Surrogate-model predictions

crystal, symmetry, case, theory, remark, result
HfZrO4, Pc, "In on Zr's site next to W on Hf's site, an ordered alloy", ML-estimated HSE06, shallow levels aren't counted, transition level for +1/0 relative to the VBM 3.26 eV
bulk hexagonal BN, -, Sn_B substitutional defect directly beside the Mg_B substitutional defect, ML-estimated HSE06, shallow levels aren't counted, 0/-2 ionization level above the VBM 4.24 eV
α-quartz SiO2, -, Cu on the Si sublattice adjacent to an interstitial Cu atom, estimated HSE06, shallow levels aren't counted, transition level above valence band (0/-1) 2.88 eV
wurtzite GaN, P63mc, Co_i-Ga_i pair, ML-predicted HSE06, shallow levels aren't counted, "+1/0 level, VBM-referenced 2.98 eV"
bulk 2H-MoS2, -, nearest-neighbor pair of a N atom at an interstitial site and substitutional Te on the S sublattice, estimated HSE06, shallow levels aren't counted, transition level above valence band (0/-1) 0.91 eV
2H-WS2, P63/mmc, first-neighbour pair formed by interstitial H and a single Se atom replacing S, estimated HSE06, shallow levels aren't counted, position of the +1/-1 level above the VBM 1.13 eV
β-Ga2O3, C2/m, interstitial O beside a Li atom occupying a Ga site, estimated HSE06, shallow levels aren't counted, ε(0/-1) referenced to the valence band edge 1.85 eV
monoclinic HfO2, -, interstitial Co with the La_Hf substitutional defect as its nearest neighbour, ML-HSE06, shallow levels aren't counted, transition level above valence band (+2/+1) 1.6 eV
zinc-blende GaAs, F-43m, Ti occupying one Ga site and the Na_i defect on neighbouring sites, ML-predicted HSE06, shallow levels aren't counted, "+2/+1 level, VBM-referenced 0.34 eV"
bixbyite In2O3, Ia-3, nearest-neighbour pair of interstitial Cr and the V_O defect, estimated HSE06, shallow levels aren't counted, position of the +1/0 level above the VBM 2.52 eV
monoclinic ZrO2, P21/c, nearest-neighbor pair of a potassium atom at an interstitial site and a Cl_O substitution, ML-predicted HSE06, shallow levels aren't counted, (+1/0) level measured from the valence band maximum 4.76 eV
c-BAs, -, first-neighbour pair formed by Ag on the B sublattice and a vacant As site, estimated HSE06, shallow levels aren't counted, ε(-1/-2) − E_V 1.63 eV
wurtzite AlN, P63mc, Zr in place of one Al atom beside O at a N site, ML-HSE06, shallow levels aren't counted, energy of the -1/-2 transition above the valence band top 5.32 eV
wurtzite ZnO, P63mc, 1NN complex of substitutional Lu on the Zn site with Ag on the Zn sublattice, surrogate HSE06, shallow levels aren't counted, +1/0 thermodynamic level (from VBM) 0.73 eV
cubic CdTe, -, As on Te's site next to Sn on Cd's site, estimated HSE06, shallow levels aren't counted, transition level above valence band (+1/-1) 1.23 eV
zinc-blende InP, F-43m, substitutional Al on the In site directly beside O on the P sublattice, ML-HSE06, shallow levels aren't counted, E(0/-1) − E_VBM 1.3 eV